Estimates, from a fitted model

# ML-estimated band gap [eV]; ML-estimated enthalpy of formation ΔH_f [eV/atom]; ML-estimated melting point [K]
cubic C0.95O0.05 [Fd-3m] = 2.6 -0.06 1996
K3Lu0.99Ce0.01As2O8 = 5.3 -2.33 1535
Sb2S2.94Te0.06 = 1.6 -0.28 814
KRb2Al3Br12 = 5.6 -1.67 560
monoclinic K3Ge3Sn [C2/c] = 0.9 -0.26 789
rhombohedral TiCo0.64Ni0.36O3 [R-3] = 2.2 -2.49 1767
VBi23.28Au0.72O41 = 2.8 -1.28 1168
Rb2Ga2P2Se9 = 2.4 -0.71 897
Li2SeI6 = 1.4 -0.58 564
Au0.098Ga0.902N = 2.3 -0.52 1843
Na0.95K0.05SmP2S6 = 2.6 -1.11 1071
CsSn0.27Ge0.73Br3 = 2.3 -1.31 694
Gd0.2Nd0.8BSb2O8 = 3.5 -2.38 1598
I1.98Br0.02O3 = 2.3 -0.37 626
trigonal Ba3CaCo2O6 [P-3m1] = 1.8 -2.45 1721
Cs2NbNaSe4 = 2.4 -1.25 1055